Machine-learning estimates, not calculations

P63/mmc C(0001) on Pm-3m TiRe(111) was studied in surrogate r2SCAN+rVV10, where its work of separation equals 2.03 J/m².

Within surrogate r2SCAN+rVV10, Nb(110) on Nb2C(01−12) (anti-CdI2 structure) (remark: this method has passed no lab check, and failed one on pairs that react) is found to have a work of separation of 3.69 J/m².